According to ML-r²SCAN with HSE06 band edges, RuB2 on AlN(000-1) (remark: this method failed a lab check) has an n-type Schottky barrier height of 1.79 eV.
According to ML-r²SCAN with HSE06 band edges, ErPt3 on Ge(100) (remark: this method failed a lab check; 4f levels left out) has an n-type Schottky barrier height of 0.59 eV.
At the ML-r²SCAN with HSE06 band edges level, Pt2Si on ZnTe(001) (remark: this method failed a lab check) shows an n-type Schottky barrier height of 1.31 eV.
At the ML-r²SCAN with HSE06 band edges level, TiCu on GaN(10-10) (remark: this method failed a lab check) shows an n-type Schottky barrier height of 0.57 eV.
At the ML-r²SCAN with HSE06 band edges level, TiGa3 on AlGaN2(000-1) (remark: this method failed a lab check) shows an n-type Schottky barrier height of 1.33 eV.
At the ML-r²SCAN with HSE06 band edges level, YPt2 on InP(110) (remark: this method failed a lab check) shows an n-type Schottky barrier height of 0.22 eV.
According to ML-r²SCAN with HSE06 band edges, W5Si3 on AlSb(110) (remark: this method failed a lab check) has an n-type Schottky barrier height of 0.85 eV.
At the ML-r²SCAN with HSE06 band edges level, Sc3RuC4 on CdZnTe2(110) (remark: this method failed a lab check) shows an n-type Schottky barrier height of 0.30 eV.
At the ML-r²SCAN with HSE06 band edges level, CuGa2 on In2AsP(110) (remark: this method failed a lab check) shows an n-type Schottky barrier height of 0.02 eV.
At the ML-r²SCAN with HSE06 band edges level, MoN on Si(110), with interfacial Ga (remark: this method failed a lab check) shows an n-type Schottky barrier height of 0.48 eV.
According to ML-r²SCAN with HSE06 band edges, TaIr on GaAs(100) (remark: this method failed a lab check) has an n-type Schottky barrier height of 0.56 eV.
At the ML-r²SCAN with HSE06 band edges level, Pd on Si(100), with interfacial Pd (remark: this method failed a lab check) shows an n-type Schottky barrier height of 0.63 eV.
At the ML-r²SCAN with HSE06 band edges level, LaSe on AlN(0001) (remark: this method failed a lab check) shows an n-type Schottky barrier height of 0.78 eV.
According to ML-r²SCAN with HSE06 band edges, Ti3Ga on GaAs(110) (remark: this method failed a lab check) has an n-type Schottky barrier height of 0.42 eV.
At the ML-r²SCAN with HSE06 band edges level, CuAl2 on Si(110), with interfacial Sn (remark: this method failed a lab check) shows an n-type Schottky barrier height of 0.55 eV.
According to ML-r²SCAN with HSE06 band edges, W5Si3 on Si(110), with interfacial Se (remark: this method failed a lab check) has an n-type Schottky barrier height of 0.33 eV.
At the ML-r²SCAN with HSE06 band edges level, VPd3 on ZnO(000-1) (remark: this method failed a lab check) shows an n-type Schottky barrier height of 0.30 eV.
According to ML-r²SCAN with HSE06 band edges, Pt2Ga3 on AlGaAs2(001) (remark: this method failed a lab check) has an n-type Schottky barrier height of 1.00 eV.
According to ML-r²SCAN with HSE06 band edges, YCu2 on Si(001), with segregated Ir (remark: this method failed a lab check) has an n-type Schottky barrier height of 0.28 eV.
At the ML-r²SCAN with HSE06 band edges level, Mn5Si3 on Si(111) (remark: this method failed a lab check) shows an n-type Schottky barrier height of 0.43 eV.
According to ML-r²SCAN with HSE06 band edges, MoNi3 on H-terminated diamond(110) (remark: this method failed a lab check) has an n-type Schottky barrier height of 4.91 eV.
At the ML-r²SCAN with HSE06 band edges level, LaC2 on ZnTe(110) (remark: this method failed a lab check) shows an n-type Schottky barrier height of 0.62 eV.
At the ML-r²SCAN with HSE06 band edges level, PtAl2 on AlP(001) (remark: this method failed a lab check) shows an n-type Schottky barrier height of 0.81 eV.
At the ML-r²SCAN with HSE06 band edges level, HfN on F-terminated diamond(110) (remark: this method failed a lab check) shows an n-type Schottky barrier height of 0.77 eV.
At the ML-r²SCAN with HSE06 band edges level, ErAs on Si(110), with segregated P (remark: this method failed a lab check; 4f levels left out) shows an n-type Schottky barrier height of 0.48 eV.
At the ML-r²SCAN with HSE06 band edges level, PdPb2 on AlN(000-1) (remark: this method failed a lab check) shows an n-type Schottky barrier height of 3.75 eV.
According to ML-r²SCAN with HSE06 band edges, ScIn3 on Ga2AsP(001) (remark: this method failed a lab check) has an n-type Schottky barrier height of 0.74 eV.
According to ML-r²SCAN with HSE06 band edges, VB2 on Si(110), with interfacial O (remark: this method failed a lab check) has an n-type Schottky barrier height of 0.49 eV.
According to ML-r²SCAN with HSE06 band edges, Nb on O-terminated diamond(100) (remark: this method failed a lab check) has an n-type Schottky barrier height of 3.45 eV.
According to ML-r²SCAN with HSE06 band edges, ZrRh3 on Ge(111) (remark: this method failed a lab check) has an n-type Schottky barrier height of 0.62 eV.
According to ML-r²SCAN with HSE06 band edges, Lu5Si3 on Si(111), with interfacial In (remark: this method failed a lab check) has an n-type Schottky barrier height of 0.31 eV.
At the ML-r²SCAN with HSE06 band edges level, RhO2 on 6H-SiC(0001) (remark: this method failed a lab check) shows an n-type Schottky barrier height of 1.62 eV.